Learned estimates of DFT results for real and hypothetical materials (not calculations)

Calculations on LiMgVO4 (Cmcm) with ML-DFT-r2SCAN yield an electronic permittivity by r2SCAN of 3.48. With ML-DFT-HSE06, we obtain for Ga2Hf2O7 (C2/m) an electronic permittivity of 3.43. With ML-DFT-r2SCAN, we obtain for Ru₂Ca₇O₁₂ (R32) an electronic permittivity of 4.71. With ML-DFT-HSE06, we obtain for BiInO3 (Pnma) an electronic permittivity of 5.48.